Estimates, from a fitted model

# ML-estimated highest zone-center phonon frequency [cm⁻¹]; ML-estimated thermal conductivity κ [W/(m K)]
F32 Pd10 Rh7 = 521, 5.0
Fe3 La4 O12 Y1 (R32) = 683, 3.3
Lu0.97La0.03H1.96N0.02 = 1242, 41
La1 Te3 Yb1 = 158, 0.8
LiF0.76Cl0.24 = 355, 4.5
BaYFeCaO5 = 707, 3.0
Hf0.7Ti0.3SiO4 = 1037, 6.5
K4HgN2 = 563, 1.9
Ga1 K1 Mn2 Se10 Tl12 = 223, 0.43
Ir1 Se1 = 210, 19
Al3 Nd1 O12 Sb4 = 857, 2.2
Cl2 Ge1 (P2_12_12_1) = 322, 1.5
Eu0.4Ba0.6O = 269, 1.6
Cr5 Ir3 O26 Sb3 Ta2 = 861, 7.6
I2 O7 = 910, 5.6
Br2 Cs1 H4 Li1 O6 S2 (P-1) = 2574, 0.78